formula; symmetry; system; theory; remark; result
NaAgMoO4; Imma; substitutional C impurity at the O site (C_O); ML-PBE0; further charges may be stable; (0/−1) acceptor level above the valence band 2.33 eV
amorphous Si57Y35La8 oxide; -; -; ML-DFT (r2SCAN); a learned potential made the glass; static relative permittivity 10.2
junction between SrZrO3 and Sr0.5Ca0.5Hf0.25Sn0.75O3, strained to LaScO3 (001); -; -; an ML model of a dielectric-dependent hybrid + SOC; this method failed a lab check; valence band lineup (SrZrO3 measured from Sr0.5Ca0.5Hf0.25Sn0.75O3) 0.12 eV
CaAlIO6; P312; (2-1-12) face; an ML model of the study of adsorption in HSE06 (starting from r2SCAN's structures); -; Ead of F using HSE06 0.68 eV